Machine-learning estimates, not calculations

| formula | method | remark | work of separation [J/m²] |
|---|---|---|---|
| SiC(110) (F-43m)/HfPdSn(100) (F-43m) interface | ML-r²SCAN+rVV10 | - | 2.4 |
| Ag(001)/scheelite-type SrMoO4(001) interface | ML-r²SCAN+rVV10 | this method failed a lab check: a work of adhesion's change between two substrates | 0.55 |
| AuSn(0001) (P6_3/mmc)/NiSb(10-11) (P6_3/mmc) interface | ML-r²SCAN+rVV10 | - | 2.14 |
| Ti(0001)/TaN-ended ε-Fe2N-type Ta2N(−12−11) interface | ML-r²SCAN+rVV10 | this method has passed no lab check, and failed one on pairs that react | 4.46 |
| Pt2B(10-10) (P6_3/mmc)/MnPd(110) (P4/mmm) interface | ML-r²SCAN+rVV10 | - | 3.34 |
| Pt(111) (Fm-3m)/Zr3Al3C5(0001) (P6_3/mmc) interface | ML-r²SCAN+rVV10 | - | 4.42 |
| Hf(10-11) (P6_3/mmc)/WB2(0001) (P6_3/mmc) interface | ML-r²SCAN+rVV10 | - | 5.88 |
| TiW(111) (Fd-3m) [bcc (111)]/YSF(0001) (P6_3/mmc) interface | ML-r²SCAN+rVV10 | this method failed a lab check: work of separation | 1.59 |
| Co2Al9(001) (P2_1/c)/RbCaF3(110) (Pm-3m) interface | ML-r²SCAN+rVV10 | this method failed a lab check: work of separation | 0.9 |
| HfC(100) (Fm-3m)/C(0001) (P6_3/mmc) interface | ML-r²SCAN+rVV10 | - | 0.48 |
| F-43m GaAs(111)B on F-43m ZnSe(111)B | ML-r²SCAN+rVV10 | - | 1.05 |
| Ag(001)/scheelite-type CaWO4(001) interface | ML-r²SCAN+rVV10 | this method failed a lab check: a work of adhesion's change between two substrates | 0.5 |
| Cr(100) (Im-3m)/CuAl2(101) (I4/mcm) interface | ML-r²SCAN+rVV10 | - | 3.04 |
| Immm CsO(011) on Fm-3m MgO(100) | ML-r²SCAN+rVV10 | - | 0.17 |
| MoO2(101) (P4_2/mnm)/CuAlSe2(103) (I-42d) interface | ML-r²SCAN+rVV10 | this method failed a lab check: work of separation | 1.62 |
| P-6m2 MoP(10-10) on Fm-3m Ir(111) | ML-r²SCAN+rVV10 | - | 4.25 |